Estimates only: a machine-learned model predicted what each named method would give, and no value below is a calculation or measurement. Some random noise has been added.

The estimated r2SCAN functional places the interface segregation energy for a single S atom replacing Ge at the interface of Zr5Ge3 (Mn5Si3 type) on Ge(111) (remark: an idealized interface) at -4.0 eV.
Our estimated r2SCAN estimate of the best-site segregation energy for the Zn-on-Si substitution at an interface site in the V/SiGe(110) stack (remark: an idealized interface) is -1.5 eV.
For the W_i defect at the interface of Si(001) with an overlayer of RhGe (remark: an idealized interface), estimated r2SCAN gives the dopant segregation energy (best interface site relative to the semiconductor interior, negative if the interface is preferred) as about -2.0 eV.
With exchange and correlation described by estimated r2SCAN, the segregation energy (final minus initial energy as the dopant leaves the semiconductor interior for the best interface site) for Ag at an interstitial site at the plane of contact between amorphous Ta0.8B0.2O2.3 and Si3Ge(001) (remark: an idealized interface; a learned potential made the glass) is -1.07 eV.
Question: For interstitial O at an interface site in the amorphous Ga0.9Al0.1O1.5/Si(001) stack (remark: an idealized interface; a learned potential made the glass), what is the segregation energy (energy change on moving the dopant from inside the semiconductor to its most stable interface site) in estimated r2SCAN? Answer: -1.31 eV.
Density functional theory with estimated r2SCAN puts the segregation energy (minimum dopant energy over interface sites minus its energy within the semiconductor) for the Ag_i defect at the interface of Si(111) with an overlayer of ErBi (relaxed from COD 1539423) (remark: an idealized interface) at -3.4 eV.
Estimated r2SCAN predicts the segregation energy (energy change on moving the dopant from inside the semiconductor to its most stable interface site) for Cd on Si(110) with an extra Cu atom between lattice sites at the interface (remark: an idealized interface) to be about -1.2 eV.
The predicted best-site segregation energy (interface minus semiconductor interior) for substitutional S on the Ge site at the Nb (bcc)/Ge(001) interface (remark: an idealized interface), using estimated r2SCAN, is -3.7 eV.
With exchange and correlation described by estimated r2SCAN, the dopant segregation energy (best interface site relative to the semiconductor interior, negative if the interface is preferred) for an extra Cl atom between lattice sites at the SiGe(110) face beneath a layer of NbSi2 (remark: an idealized interface) is -3.6 eV.
For reference, the estimated r2SCAN best-site segregation energy for a single Cr interstitial at the IrSi/SiGe(001) interface (remark: an idealized interface) is about -1.9 eV.
Density functional theory with estimated r2SCAN puts the interface segregation energy (referenced to the dopant inside the semiconductor, negative if the best interface site attracts it) for the Pd interstitial at the boundary between SiGe(001) and a film of ZrC (remark: an idealized interface) at about -1.9 eV.
If you need the segregation energy (negative when the best interface site is more stable than a site inside the semiconductor) for a substitutional In atom sitting between the Mo film and the SiGe(001) surface (remark: an idealized interface), estimated r2SCAN gives about -1.2 eV.
The interfacial dopant segregation energy obtained with estimated r2SCAN for a single Mn interstitial sitting between the VIr film and the Si(001) surface (remark: an idealized interface) is -2.0 eV.
